Estimated by a model fitted to DFT

compound; symmetry; system; functional; remark; result
Ge; Fd-3m; Hf migration by the interstitial mechanism, diamond-cubic, charge +1; ML-r2SCAN meta-GGA; -; migration barrier 1.81 eV
silicon-I; -; Pd-In pair (Pd_Si–In_Si); surrogate HSE06 hybrid DFT; -; binding energy (positive if they attract) (In_Si(-1) + Pd_Si(+1) → In_Si–Pd_Si(0)) 0.99 eV
h-boron nitride; -; F-Zr pair (F_i–Zr_B); ML-estimated HSE06 hybrid DFT; -; binding energy (positive if they attract) (Zr_B(+1) + F_i(+1) → Zr_B–F_i(+2)) 0.32 eV
HZO; Pc; Ti-In pair (Ti_Zr–In_Zr), ordered alloy structure; ML-HSE06 hybrid DFT; -; binding energy (positive if they attract) (In_Zr(-1) + Ti_Zr(-1) → In_Zr–Ti_Zr(-2)) -0.09 eV
4H-silicon carbide; P6_3mc; vanadium at an interstitial site neighboring Ni at an interstitial site; ML-predicted HSE06 hybrid DFT; -; binding energy (positive if they attract) (Ni_i(0) + vanadium_i(0) → Ni_i–vanadium_i(0)) 1.05 eV
Al2O3; R-3c; Ni migration by the vacancy mechanism, corundum, on Al's site, paired with a vacancy of Al, charge -2; ML-estimated r2SCAN meta-GGA; -; migration barrier 2.45 eV
cuprous oxide; Pn-3m; Na-C pair (Na_i–C_i); ML-predicted HSE06 hybrid DFT; -; binding energy (positive if they attract) (C_i(+1) + Na_i(+1) → C_i–Na_i(+2)) -0.18 eV
monoclinic zirconia; -; H-Si pair (H_i–Si_O); estimated HSE06 hybrid DFT; -; binding energy (positive if they attract) (Si_O(-2) + H_i(-1) → Si_O–H_i(-3)) 0.03 eV
IGZO; P2/m; Mg-Ba pair (Mg_Zn–Ba_Zn), ordered alloy structure; surrogate HSE06 hybrid DFT; -; binding energy (positive if they attract) (Ba_Zn(0) + Mg_Zn(0) → Ba_Zn–Mg_Zn(0)) 0.08 eV
hafnium oxide; P2_1/c; Se diffusing interstitially, monoclinic, neutral; estimated r2SCAN meta-GGA; -; migration barrier 2.06 eV
bixbyite indium oxide; -; Li-Ca pair (Li_i–Ca_In); surrogate HSE06 hybrid DFT; -; binding energy (positive if they attract) (Fermi level at mid-gap) 0.56 eV
A-type lanthanum oxide; -; Li-Sr pair (Li_i–Sr_La); ML-HSE06 hybrid DFT; -; binding energy (positive if they attract) (Sr_La(0) + Li_i(+1) → Sr_La–Li_i(+1)) 0.22 eV
wurtzite beryllium oxide; P6_3mc; N-vacancy pair (N_i–V_O); ML-estimated HSE06 hybrid DFT; shallow levels aren't counted; transition level above valence band (0/-1) 5.57 eV
hexagonal germanium dioxide; -; Cr-Ni pair (Cr_i–Ni_Ge); surrogate HSE06 hybrid DFT; shallow levels aren't counted; transition level above valence band (+1/0) 2.36 eV
Nb; Im-3m; Au migration by the vacancy mechanism, bcc, on Nb's site, paired with a vacancy of Nb; ML-r2SCAN meta-GGA; -; migration barrier 1.31 eV
B1 magnesium oxide; -; K-Sr pair (K_i–Sr_Mg); ML-predicted HSE06 hybrid DFT; -; binding energy (positive if they attract) (Sr_Mg(0) + K_i(+1) + 2 e⁻ → Sr_Mg–K_i(-1)) 0.03 eV
cubic indium phosphide; F-43m; Co-P pair (Co_i–P_In); ML-predicted HSE06 hybrid DFT; -; binding energy (positive if they attract) (Fermi level at mid-gap) 0.08 eV
ZB gallium arsenide; -; Ga-C pair (Ga_As–C_Ga); estimated HSE06 hybrid DFT; shallow levels aren't counted; transition level below conduction band (+1/0) 1.12 eV
B3 aluminum arsenide; -; Re-C pair (Re_Al–C_As); surrogate HSE06 hybrid DFT; -; binding energy (positive if they attract) (C_As(-1) + Re_Al(0) → C_As–Re_Al(-1)) 0.08 eV
tetragonal rutile tin dioxide; -; H-Li pair (H_i–Li_Sn); surrogate HSE06 hybrid DFT; shallow levels aren't counted; transition level above valence band (+1/0) 0.52 eV
anatase titanium dioxide; I4_1/amd; Fe-Be pair (Fe_Ti–Be_Ti); estimated HSE06 hybrid DFT; shallow levels aren't counted; transition level above valence band (-3/-4) 3.62 eV
zircon-type hafnium silicate; -; vacancy-Ga pair (V_O–Ga_Si); ML-predicted HSE06 hybrid DFT; -; binding energy (positive if they attract) (Ga_Si(-1) + v_O(-2) → Ga_Si–v_O(-3)) 0.13 eV
wurtzite zinc oxide; -; Se-Ba pair (Se_O–Ba_Zn); ML-predicted HSE06 hybrid DFT; shallow levels aren't counted; transition level above valence band (+3/+2) 0.13 eV
wurtzite gallium nitride; P6_3mc; Fe-C pair (Fe_i–C_N); ML-HSE06 hybrid DFT; shallow levels aren't counted; transition level above valence band (+3/+2) 0.21 eV
sinoite (disilicon dinitride oxide); -; W-P pair (W_Si–P_Si); ML-HSE06 hybrid DFT; -; binding energy (positive if they attract) (P_Si(+1) + W_Si(+1) → P_Si–W_Si(+2)) -0.42 eV
cubic diamond (carbon); -; F-Ge pair (F_i–Ge_C); ML-HSE06 hybrid DFT; shallow levels aren't counted; transition level below conduction band (0/-1) 4.62 eV
2H-tungsten disulfide; -; Sn-Mg pair (Sn_W–Mg_W); surrogate HSE06 hybrid DFT; shallow levels aren't counted; transition level above valence band (-1/-2) 0.4 eV
beta-silicon nitride; -; Fe-As pair (Fe_Si–As_Si); estimated HSE06 hybrid DFT; -; binding energy (positive if they attract) (between neutral defects) 3.63 eV
zinc selenide; F-43m; Ta diffusing interstitially, zinc-blende, +5 charge state; ML-predicted HSE06 hybrid DFT; -; migration barrier 2.16 eV
SiGe; F-43m; La migration by the interstitial mechanism, ordered zinc-blende, charge +3; surrogate r2SCAN meta-GGA; -; migration barrier 1.47 eV
zinc telluride; F-43m; W diffusing interstitially, zinc-blende, +4 charge state; ML-predicted r2SCAN meta-GGA; -; migration barrier 1.57 eV
w-aluminum nitride; -; Sn-C pair (Sn_Al–C_Al); surrogate HSE06 hybrid DFT; shallow levels aren't counted; transition level above valence band (0/-2) 4.33 eV